Estimates for ideal, clean interfaces

a film of CsCl-type HoHg(110) on cubic TiIr3(110) was studied in surrogate r²SCAN+rVV10, where its ideal work of separation equals 4.1 J m⁻².
a film of hexagonal PtSb(10-10) on B27-TiB(101) was studied in surrogate r²SCAN+rVV10, where its ideal work of separation equals 3.4 J m⁻².
Within surrogate r²SCAN+rVV10, a film of tetragonal TiH2(101) on tetragonal NbP(101) is found to have an ideal work of separation of 2.54 J m⁻².
Within surrogate r²SCAN+rVV10, Fm-3m Ni(111) on P-3m1 SrMg2As2(0001) (remark: this method failed a lab check: work of separation) is found to have an ideal work of separation of 1.66 J m⁻².
a film of tetragonal Sn(100) on tetragonal CuBSe2(110) was studied in surrogate r²SCAN+rVV10 (remark: this method failed a lab check: work of separation), where its ideal work of separation equals 0.48 J m⁻².
Within surrogate r²SCAN+rVV10, a film of orthorhombic ZrGe2(021) on fcc Al(111) is found to have an ideal work of separation of 1.72 J m⁻².
Within surrogate r²SCAN+rVV10, a film of monoclinic Nb2O5(001) on monoclinic ZnV2O6(10-1) is found to have an ideal work of separation of 0.85 J m⁻².
Cmcm HfGe2(021) on Fm-3m K2Te(110) was studied in surrogate r²SCAN+rVV10 (remark: this method failed a lab check: work of separation), where its ideal work of separation equals 0.56 J m⁻².
Within surrogate r²SCAN+rVV10, a film of tetragonal TiGa3(112) on orthorhombic MgTi2O5(110) (remark: this method failed a lab check: work of separation) is found to have an ideal work of separation of 1.33 J m⁻².
Within surrogate r²SCAN+rVV10, P6/mmm YB2(11-20) on C2/m AlNbO4(20-1) (remark: this method failed a lab check: work of separation) is found to have an ideal work of separation of 2 J m⁻².
a film of cubic TiIr3(111) on rhombohedral PdCoO2(01-15) was studied in surrogate r²SCAN+rVV10, where its ideal work of separation equals 3.13 J m⁻².
Within surrogate r²SCAN+rVV10, a film of cubic RuAl(110) on orthorhombic GeSe(100) (remark: this method failed a lab check: work of separation) is found to have an ideal work of separation of 1.77 J m⁻².
a film of CsCl-type NdZn(100) on rhombohedral Ti5Al2C3(0001) was studied in surrogate r²SCAN+rVV10, where its ideal work of separation equals 3.22 J m⁻².
a film of tetragonal SnO2(110) on orthorhombic BaZnOS(110) was studied in surrogate r²SCAN+rVV10, where its ideal work of separation equals 2.1 J m⁻².
a film of hexagonal Hf(0001) on rhombohedral Sb2Te3(0001) was studied in surrogate r²SCAN+rVV10 (remark: this method failed a lab check: work of separation), where its ideal work of separation equals 1.85 J m⁻².
Within surrogate r²SCAN+rVV10, a film of trigonal Co2AlSi2(11-20) on X1-La2SiO5(010) (remark: this method failed a lab check: work of separation) is found to have an ideal work of separation of 1.07 J m⁻².